Within ML-r2SCAN, the (010) surface plane of orthorhombic NiGaCr2 (Cmcm) is found to have an electron work function of 4.71 eV.
Cl on O's site in GaNbO4 (P2/c) was studied in ML-r2SCAN with HSE06 band edges (remark: further charges may be stable), where its (1+/0) CTL above the VBM equals 3.86 eV.
Within ML-r2SCAN, quasi-harmonic to first order, triclinic Cs2O2F6 (P1) is found to have a r2SCAN-calculated average linear thermal expansivity at T = 300 K of 34.6 10⁻⁶/K.
Within ML-HSE06, the (0001) surface plane of trigonal MgCa2H6 (P-3m1) (from the bulk band edges) is found to have an IP of 4.46 eV.
tetragonal Y3Mg8InTe16Au4 (I-4) (temperature: 300) was studied in ML-r2SCAN+rVV10, where its direction-averaged phonon thermal conductivity of the isotopically pure crystal at 300 K from the Boltzmann transport equation with r2SCAN equals 0.35 W/(m·K).
Within ML-r2SCAN, a-B22.7Y12.5Ti3.9O60.8 (remark: a learned potential made the glass) is found to have a zero-frequency dielectric constant of 10.3.
Within ML-GW (G₀W₀@HSE06), orthorhombic Bi3RbS5 (Pnma) is found to have an estimated electronic band gap of 2.12 eV.
Within ML-r2SCAN, quasi-harmonic to first order, cubic Co3V (Fm-3m) is found to have a r2SCAN-calculated average linear thermal expansivity at T = 300 K of 10.1 10⁻⁶/K.
Within ML-r2SCAN, the crystalline Hf3OsC4/a-Al2O3 interface, interfacial oxygen 4.5 nm⁻² (remark: a learned potential made the glass) is found to have a work of separation W_sep without relaxation of 2.75 J/m2.
Within ML-HSE06, amorphous Al55Y28Si17 oxide (remark: a learned potential made the glass) is found to have an estimated band gap including tail states of 5.44 eV.
Within ML-r2SCAN, HfRu3 (Pmmn) is found to have a plasma frequency ω_p of 3.94 eV.
Within ML-r2SCAN+rVV10, a-Zr18Sn15.3O66.7 (remark: a learned potential made the glass) is found to have a mass density (ρ) of 5.95 g/cm3.